Estimated by a model fitted to DFT

| Crystal | Functional | Remark | Result |
|---|---|---|---|
| P6222 NbSi2(10-11) on R-3c Ga2O3(01-12) | estimated r²SCAN+rVV10 | this method failed a lab check: work of separation | work of interfacial separation 1.9 J/m^2 |
| film of Pm-3m HoTl(110) on P4/nmm SmSF(001) | estimated r²SCAN+rVV10 | this method failed a lab check: work of separation | work of interfacial separation 1.5 J/m^2 |
| film of Fd-3m LaMg2(111) on P6_3/m Ba4Ta2O9(0001) | estimated r²SCAN+rVV10 | this method failed a lab check: work of separation | work of interfacial separation 1 J/m^2 |
| film of P4_2/mnm IrO2(110) on Fm-3m HfC(100) | estimated r²SCAN+rVV10 | - | work of interfacial separation 3.3 J/m^2 |
| film of P6/mmm TaB2(0001) on Fd-3m YIr2(111) | estimated r²SCAN+rVV10 | - | work of interfacial separation 4.8 J/m^2 |
| film of P6_3/mmc Nb4AlC3(0001) on P6_3/mmc ZrNi3(10-10) | estimated r²SCAN+rVV10 | - | work of interfacial separation 4.9 J/m^2 |
| Hf-terminated SrHfO3(010) covered by Tl(0001) | estimated r²SCAN+rVV10 | this method failed a lab check: a work of adhesion's change between two substrates | work of separation (WoS) 0.6 J/m^2 |
| Li-terminated LiAlO2(101) covered by Al3Sc(111) | estimated r²SCAN+rVV10 | this method failed a lab check: a work of adhesion's change between two substrates | work of separation (WoS) 0.9 J/m^2 |
| film of F-43m CuBr(110) on P4/nmm PrOI(001) | estimated r²SCAN+rVV10 | - | work of interfacial separation 0.2 J/m^2 |
| Fm-3m Pt(111) on Fmmm Cs2P3(001) | estimated r²SCAN+rVV10 | this method failed a lab check: work of separation | work of interfacial separation 0.6 J/m^2 |
| Ta2O5(110) covered by Na(110) | estimated r²SCAN+rVV10 | this method failed a lab check: a work of adhesion's change between two substrates | work of separation (WoS) 1.3 J/m^2 |
| film of F-43m LuNiSb(110) on Cmc2_1 K2Se3(100) | estimated r²SCAN+rVV10 | - | work of interfacial separation 2 J/m^2 |
| film of C2/c Cu6Sn5(110) on Pm-3m TaIr3(110) | estimated r²SCAN+rVV10 | - | work of interfacial separation 4.1 J/m^2 |
| film of F-43m GaP(100) on Fm-3m TmN(100) | estimated r²SCAN+rVV10 | - | work of interfacial separation 1.3 J/m^2 |
| P4/nmm SrHCl(001) on Pnma SrCaSi(001) | estimated r²SCAN+rVV10 | - | work of interfacial separation 0.4 J/m^2 |
| film of P6_3/mmc ScTe(10-10) on Pm-3m NiAl(110) | estimated r²SCAN+rVV10 | - | work of interfacial separation 1 J/m^2 |
| film of Cmcm HfSi2(010) on I4/mmm Gd2BiO2(103) | estimated r²SCAN+rVV10 | - | work of interfacial separation 2.1 J/m^2 |
| film of P6_3/mmc Mg(10-11) on Pnma Ca2Si(001) | estimated r²SCAN+rVV10 | this method failed a lab check: work of separation | work of interfacial separation 1.1 J/m^2 |
| P63/mmc InSe(0001) on Fm-3m CdO(100) | estimated r²SCAN+rVV10 | - | work of interfacial separation 0.4 J/m^2 |
| V-terminated V3Si(111) covered by AgMg(110) | estimated r²SCAN+rVV10 | this method has passed no lab check, and failed one on pairs that react | work of separation (WoS) 2.5 J/m^2 |
| P4/nmm SnO(001) on Pnma CuSbS2(001) | estimated r²SCAN+rVV10 | - | work of interfacial separation 0.4 J/m^2 |
| 4H-type SiC(10−10) covered by Os(0001) | estimated r²SCAN+rVV10 | this method failed its lab check | work of separation (WoS) 3.4 J/m^2 |
| film of P6/mmm NbB2(0001) on P6_3/mmc Tb(0001) | estimated r²SCAN+rVV10 | - | work of interfacial separation 4.3 J/m^2 |
| film of P2_1/c ZnAs2(100) on F-43m AlP(110) | estimated r²SCAN+rVV10 | - | work of interfacial separation 0.5 J/m^2 |
| Ni2B(101) covered by Al(111) | estimated r²SCAN+rVV10 | this method has passed no lab check, and failed one on pairs that react | work of separation (WoS) 4.1 J/m^2 |
| film of Pnma LaRhO3(001) on P4mm BaTiO3(110) | estimated r²SCAN+rVV10 | - | work of interfacial separation 2.9 J/m^2 |
| Fm-3m ZrB12(100) on I4/mmm In(110) | estimated r²SCAN+rVV10 | - | work of interfacial separation 2 J/m^2 |
| film of Fm-3m TbTe(100) on Pnma TcP3(100) | estimated r²SCAN+rVV10 | this method failed a lab check: work of separation | work of interfacial separation 1.4 J/m^2 |
| MoB2(10−14) covered by TiAl(101) | estimated r²SCAN+rVV10 | this method has passed no lab check, and failed one on pairs that react | work of separation (WoS) 3.8 J/m^2 |
| film of P-6m2 WC(10-10) on Pm-3m MgAu(110) | estimated r²SCAN+rVV10 | - | work of interfacial separation 2.4 J/m^2 |
| film of I4_1/a SrMoO4(112) on Fm-3m MgS(100) | estimated r²SCAN+rVV10 | - | work of interfacial separation 0.7 J/m^2 |
| La-terminated La2SiO5(010) covered by Re(0001) | estimated r²SCAN+rVV10 | this method failed a lab check: a work of adhesion's change between two substrates | work of separation (WoS) 1.2 J/m^2 |